Estimates for ideal, clean interfaces

According to estimated r2SCAN+rVV10, Pm-3m BaZrO3(100) on P63mc CdSe(10-10) has a work of separation of 0.63 J/m².
According to estimated r2SCAN+rVV10, the HoTl (100)/Nb<sub>2</sub>AlC (0001) interface has a work of separation of 3.51 J/m².
According to estimated r2SCAN+rVV10, Bi(0001) on CaF2(110) (fluorite structure) (remark: this method failed a lab check: a work of adhesion's change between two substrates) has a work of separation of 0.24 J/m².
At the estimated r2SCAN+rVV10 level, the K (111)/Cu<sub>2</sub>GeTe<sub>3</sub> (101) interface shows a work of separation of 1.04 J/m².
According to estimated r2SCAN+rVV10, the hexagonal MoS<sub>2</sub> (0001)/MgTiO<sub>3</sub> (0001) interface has a work of separation of 0.43 J/m².
According to estimated r2SCAN+rVV10, the SiO<sub>2</sub> (001) (I-42d)/CaO<sub>2</sub> (001) interface has a work of separation of 0.95 J/m².
At the estimated r2SCAN+rVV10 level, the Na<sub>2</sub>O (111)/RbLuO<sub>2</sub> (10-14) interface shows a work of separation of 0.6 J/m².
According to estimated r2SCAN+rVV10, the LaS (100)/LaMg (110) interface has a work of separation of 0.97 J/m².
According to estimated r2SCAN+rVV10, the Ni<sub>2</sub>B (110)/Cu<sub>2</sub>GeTe<sub>3</sub> (010) interface has a work of separation of 2.11 J/m².
At the estimated r2SCAN+rVV10 level, the Ni<sub>2</sub>Si (001)/Pd<sub>4</sub>S (100) interface shows a work of separation of 4.22 J/m².
At the estimated r2SCAN+rVV10 level, a Cd (0001) coating on MgF<sub>2</sub> (110) (rutile structure) (remark: this method failed a lab check: a work of adhesion's change between two substrates) shows a work of separation of 0.35 J/m².
At the estimated r2SCAN+rVV10 level, the AlAs (110)/V<sub>2</sub>MoO<sub>8</sub> (010) interface shows a work of separation of 1.45 J/m².